Surrogate-model predictions for possibly hypothetical materials.

## In0.3125Al0.25Ga0.4375As/In0.4375Al0.5625As on InP(001)
ML-HSE06 + spin-orbit coupling results
remark: this method failed a lab check
ΔEc (In0.4375Al0.5625As relative to In0.3125Al0.25Ga0.4375As): 0.28 eV